{"formula": "CHf2Zn", "sg": "No. 63", "xc": "ML-r2SCAN meta-GGA", "bare plasma frequency ωpl [eV]": 3.65}